Ia-3 AgSbF6(110) on F-43m ZnS(110) by ML-r²SCAN+rVV10 (remark: this method failed a lab check) -> work of separation 0.48 J/m²
cubic Mg₂Ge(110)/TiO₂(110) (P4₂/mnm) junction by ML-r²SCAN+rVV10 (remark: this method failed a lab check) -> work of separation 1.29 J/m²
P63mc CdS(10-10) on I-42d CuGaSe2(110) by ML-r²SCAN+rVV10 (remark: this method failed a lab check) -> work of separation 0.50 J/m²
tetragonal TaAs(103)/cubic Mg₃NF₃(100) junction by ML-r²SCAN+rVV10 (remark: this method failed a lab check) -> work of separation 0.78 J/m²
rhombohedral SrCN₂(011̄2)/orthorhombic MoGe₂(001) junction by ML-r²SCAN+rVV10 (remark: this method failed a lab check) -> work of separation 1.12 J/m²
orthorhombic CdP₂(100)/cubic NaI(100) junction by ML-r²SCAN+rVV10 (remark: this method failed a lab check) -> work of separation 0.33 J/m²
Pm-3m VRh3(100) on Fm-3m BaO(100) by ML-r²SCAN+rVV10 (remark: this method failed a lab check) -> work of separation 1.63 J/m²
orthorhombic NbB(010)/hexagonal Pd₂Si(112̄1) junction by ML-r²SCAN+rVV10 (remark: this method failed a lab check) -> work of separation 4.06 J/m²
Pm-3m MgAg(111) on I4/mcm Hf2Si(101), fit 2 by ML-r²SCAN+rVV10 (remark: this method failed a lab check) -> work of separation 2.58 J/m²
P63/mmc Ru(10-11) on Fd-3m La2Hf2O7(110) by ML-r²SCAN+rVV10 (remark: this method failed a lab check) -> work of separation 1.07 J/m²
cubic VH₂(110)/cubic TaN(100) junction by ML-r²SCAN+rVV10 (remark: this method failed a lab check) -> work of separation 2.73 J/m²
tetragonal TaMoN(001)/cubic LiBr(100) junction by ML-r²SCAN+rVV10 (remark: this method failed a lab check) -> work of separation 0.54 J/m²
cubic CaO(100)/cubic ZrO₂(111) junction by ML-r²SCAN+rVV10 (remark: this method failed a lab check) -> work of separation 0.80 J/m²
cubic Pd₃Sn(100)/cubic Pd(100) junction by ML-r²SCAN+rVV10 (remark: this method failed a lab check) -> work of separation 3.97 J/m²
Fm-3m NbN(100) on P-62m NaO(10-10) by ML-r²SCAN+rVV10 (remark: this method failed a lab check) -> work of separation 2.69 J/m²
Pnma Cr3C2(001) on P21/c BaO2H2(10-1) by ML-r²SCAN+rVV10 (remark: this method failed a lab check) -> work of separation 1.45 J/m²
hexagonal YSi₂(112̄0)/cubic Cu₃NbS₄(100) junction by ML-r²SCAN+rVV10 (remark: this method failed a lab check) -> work of separation 0.97 J/m²
orthorhombic Pd₃B(001)/cubic LaRu₂(111) junction by ML-r²SCAN+rVV10 (remark: this method failed a lab check) -> work of separation 3.11 J/m²
cubic BeSe(110)/trigonal HfS₂(0001) junction by ML-r²SCAN+rVV10 (remark: this method failed a lab check) -> work of separation 0.23 J/m²
tetragonal In(001)/hexagonal Pd₂Ge(101̄1) junction, lattice match 2 by ML-r²SCAN+rVV10 (remark: this method failed a lab check) -> work of separation 2.16 J/m²
cubic Ba₃SnO(110)/monoclinic Pt₃Si(111̄) junction by ML-r²SCAN+rVV10 (remark: this method failed a lab check) -> work of separation 1.93 J/m²
P42/mnm RuO2(100) on Fd-3m Si(100), fit 3 by ML-r²SCAN+rVV10 (remark: this method failed a lab check) -> work of separation 3.46 J/m²
orthorhombic NiGe(001)/cubic V₃Sn(100) junction by ML-r²SCAN+rVV10 (remark: this method failed a lab check) -> work of separation 3.32 J/m²
cubic CdTe(110)/cubic RbAu(110) junction by ML-r²SCAN+rVV10 (remark: this method failed a lab check) -> work of separation 0.59 J/m²
cubic GaSb(110)/tetragonal HfSiO₄(101) junction by ML-r²SCAN+rVV10 (remark: this method failed a lab check) -> work of separation 0.55 J/m²
cubic PtAl(100)/cubic BaSnO₃(110) junction by ML-r²SCAN+rVV10 (remark: this method failed a lab check) -> work of separation 1.96 J/m²
rhombohedral TlBiTe₂(011̄2)/orthorhombic Si₂CN₄(100) junction by ML-r²SCAN+rVV10 (remark: this method failed a lab check) -> work of separation 0.57 J/m²
monoclinic NbAs₂(001)/cubic CdSe(110) junction by ML-r²SCAN+rVV10 (remark: this method failed a lab check) -> work of separation 1.45 J/m²
Fm-3m TiC(100) on Fd-3m Ge(111) by ML-r²SCAN+rVV10 (remark: this method failed a lab check) -> work of separation 1.65 J/m²
P-62m NaO(0001) on P-3m1 La2O3(0001) by ML-r²SCAN+rVV10 (remark: this method failed a lab check) -> work of separation 0.98 J/m²
I41/a NbO2(101) on F-43m ScNiSb(110) by ML-r²SCAN+rVV10 (remark: this method failed a lab check) -> work of separation 1.65 J/m²
cubic Cu₃TaS₄(110)/tetragonal ZnF₂(100) junction by ML-r²SCAN+rVV10 (remark: this method failed a lab check) -> work of separation 0.59 J/m²